{"formula": "tetragonal Hf₃Te₂", "sg": "I4/mmm", "xc": "ML-r²SCAN+D4", "estimated electronic band gap [eV]": 0.00}